Estimated by a model fitted to DFT

m-O2Zr, pair made of a P substitutional on Zr and a N substitutional on O by surrogate HSE06 => binding energy (positive if they attract) (N_O(+4) + P_Zr(+1) → N_O–P_Zr(+5)) 1.18 eV
CaF2 in Fm-3m, Hf on Ca's site next to Si on Ca's site by surrogate HSE06 (remark: shallow levels aren't counted) => transition level above valence band (+1/0) 7.5 eV
4H-SiC in P63mc, Ag on Si's site next to Mg on Si's site by surrogate HSE06 (remark: shallow levels aren't counted) => transition level above valence band (-2/-3) 1.79 eV
ordered Hf0.5Zr0.5O2 in Pc, no. 7, pair made of a Na substitutional on Hf and a La substitutional on Hf, an ordered alloy by estimated HSE06 => binding energy (positive if they attract) (La_Hf(-1) + Na_Hf(-1) → La_Hf–Na_Hf(-2)) 0.28 eV
β-Ga2O3 in C2/m, interstitial F next to interstitial O by estimated HSE06 => binding energy (positive if they attract) (F_i(+1) + O_i(+1) → F_i–O_i(+2)) 0.26 eV
Cu2O in Pn-3m, C on O's site next to C on O's site by ML-predicted HSE06 (remark: shallow levels aren't counted) => transition level above valence band (-1/-2) 1.68 eV
hexagonal La2O3, pair made of a Mo substitutional on La and a C substitutional on La by ML-estimated HSE06 => binding energy (positive if they attract) (C_La(-3) + Mo_La(0) → C_La–Mo_La(-3)) 1.5 eV
2H-Se2W in P6_3/mmc, no. 194, pair made of a Cl substitutional on Se and a Cd substitutional on W by ML-predicted HSE06 => binding energy (positive if they attract) (Cd_W(-2) + Cl_Se(+1) → Cd_W–Cl_Se(-1)) 1.55 eV
InP, pair made of a Hf substitutional on In and an Al substitutional on In by estimated HSE06 => binding energy (positive if they attract) (Fermi level at mid-gap) -0.03 eV
HfO2 in Pca21, Y migration by the interstitial mechanism, polar orthorhombic, charge +3 by surrogate r2SCAN => migration barrier 2.5 eV
2H-WS2 in P63/mmc, C on S's site next to Ni on W's site by ML-HSE06 (remark: shallow levels aren't counted) => transition level above valence band (-1/-2) 1.19 eV
OZn, pair made of the Mn interstitial and the Cu interstitial by ML-estimated HSE06 => binding energy (positive if they attract) (Fermi level at mid-gap) -0.4 eV
Ge, pair made of a substitutional In atom and a substitutional Al atom by estimated HSE06 => binding energy (positive if they attract) (Al_Ge(-1) + In_Ge(-1) + 2 h⁺ → Al_Ge–In_Ge(0)) -0.12 eV
NTi, migration of the Cr_N–v_N pair by ML-predicted r2SCAN => migration barrier 3.69 eV
theta-Al2O3 in C2/m, Hf on Al's site next to Ta on Al's site by ML-HSE06 => binding energy (positive if they attract) (Hf_Al(0) + Ta_Al(0) → Hf_Al–Ta_Al(0)) 1.14 eV
AlN, diffusion of interstitial Mn, neutral charge state by ML-estimated r2SCAN => migration barrier 1.19 eV